Estimates, from a fitted model

Quick answer: AlCu$_2$HPdO$_6$ has a room-temperature ML-estimated high-frequency dielectric constant of 4.4.
ScH$_3$ — ML-estimated high-frequency dielectric constant: 5.6